Surrogate-model predictions for known or invented materials (not simulated directly):

We ran ML-r²SCAN on a neutral magnesium vacancy defect in Mg₂CaN₂ in P3̄m1, #164 (Mg-rich chemical potentials) and found that its defect formation enthalpy ΔH_f is 4.24 eV.
When amorphous Zn51Al31B10Sr8 oxide is calculated with ML-r2SCAN+rVV10 (remark: a learned potential made the glass), the modulus of elasticity in tension is 89 GPa.